Estimates for ideal, clean interfaces

BaNb7O9(001)/ScAs(100) interface by ML-r2SCAN+rVV10 → ideal work of separation (W_sep) 1.03 J/m²
SrRuO3(010)/Ba2OTe(001) interface by ML-r2SCAN+rVV10 (remark: this method failed a lab check: work of separation) → ideal work of separation (W_sep) 0.88 J/m²
HoS(100)/TiSe(10-10) interface by ML-r2SCAN+rVV10 → ideal work of separation (W_sep) 0.82 J/m²
TmMg(110)/WB2(10-12) interface by ML-r2SCAN+rVV10 → ideal work of separation (W_sep) 3.4 J/m²
P4/mmm K2PtCl4(001) on Fm-3m PbSe(100) by ML-r2SCAN+rVV10 → ideal work of separation (W_sep) 0.22 J/m²
P63/mmc SrAgP(10-12) on P63mc BeO(10-10) by ML-r2SCAN+rVV10 → ideal work of separation (W_sep) 1 J/m²
Fd-3m Bi2Ir2O7(100) on Fd-3m C(110) by ML-r2SCAN+rVV10 (remark: this method failed a lab check: work of separation) → ideal work of separation (W_sep) 1.94 J/m²
BaAu2O4(112)/RuSi(110) interface by ML-r2SCAN+rVV10 → ideal work of separation (W_sep) 3.96 J/m²
Pm-3m Pd3Sn(111) on R32 Ni3S2(10-11) by ML-r2SCAN+rVV10 → ideal work of separation (W_sep) 1.68 J/m²
NdCd(110)/Ti3AlC(100) interface by ML-r2SCAN+rVV10 → ideal work of separation (W_sep) 2.34 J/m²
Al4C3(0001)/K2Te(110) interface by ML-r2SCAN+rVV10 → ideal work of separation (W_sep) 0.4 J/m²
Pm-3m BaSnO3(100) on P-4m2 AlGaAs2(100) [zincblende (110)] by ML-r2SCAN+rVV10 → ideal work of separation (W_sep) 1.65 J/m²
α-W(110)/Al(110) interface by ML-r2SCAN+rVV10 → ideal work of separation (W_sep) 4.17 J/m²
PtSn2(111)/hexagonal MoS2(0001) interface by ML-r2SCAN+rVV10 (remark: this method failed a lab check: work of separation) → ideal work of separation (W_sep) 0.43 J/m²
Bi2Ru2O7(111)/CaMg2Bi2(0001) interface by ML-r2SCAN+rVV10 (remark: this method failed a lab check: work of separation) → ideal work of separation (W_sep) 1.47 J/m²
LuS(100)/Mo3B2(100) interface by ML-r2SCAN+rVV10 → ideal work of separation (W_sep) 2.38 J/m²